Estimates, from a fitted model

ML-estimated band gap [electron-volts]:
MnPAuO5 = 1.86
Ba0.4Ca0.6CdS2 = 2.84
Ba6La5O16 = 4.36
RbZn0.2Mg0.8P = 1.76
GaP0.2Sb0.8 = 0.87
Na2Tl8Se9.1S3.9 (P2_1/m) = 1.26
KHGeN2 = 3.77
Cs2SnCl5.52I0.48 = 3.52
ZnSc2S2.49Se1.51 = 1.77
Bi4YS2IO5 = 1.56
Na13.16Sr0.84Mn2O9 = 2.54
SnGaNaS4 = 2.78
Rb2SmCuS4 = 1.88
Ga5Ge0.9Pb4S12Si0.1 = 2.36
Zn0.68Sn1.32N2 = 1.40
Ga3KS5 = 3.50